Machine-learning estimates, not calculations

crystal & system & method & remark & triple acceptor level (2-/3-) below E_c [eV] \\
\hline
alpha-Al2O3 & complex formed by substitutional Fe on the Al site and the Co interstitial & ML-HSE06 & shallow levels aren't counted & 0.25 \\